Surrogate-model predictions

F-43m GaN(110) on Pmmm KAuO2(011) by estimated r2SCAN+rVV10 → work of separation 1 J/m²
Ru (10-10)/Hf₃AlN (010) interface by estimated r2SCAN+rVV10 → work of separation 5.27 J/m²
Al (111)/NbB₂ (11-20) interface by estimated r2SCAN+rVV10 → work of separation 2.86 J/m²
A15 W (100)/NdHg (110) interface by estimated r2SCAN+rVV10 → work of separation 3.09 J/m²
NaCl (100)/AgIn₅Se₈ (001) interface by estimated r2SCAN+rVV10 → work of separation 0.31 J/m²
Pm-3m ZrRu(111) on Fm-3m ThP(100) by estimated r2SCAN+rVV10 → work of separation 3.16 J/m²
TiSi (210)/TaN (10-10) (P-62m) interface by estimated r2SCAN+rVV10 → work of separation 3.58 J/m²
TaSi₂ (10-10)/Ta₂C (0001) interface by estimated r2SCAN+rVV10 → work of separation 4.35 J/m²